These calculated values have been blurred a little, so none is exact

Formula  Space group  System  Theory  Binding energy (positive if they attract) (N_O(-1) + Ta_Hf(0) → N_O–Ta_Hf(-1)) [eV]
polar orthorhombic hafnia  Pca21  (N_O + Ta_Hf) complex  approximate HSE  -0.03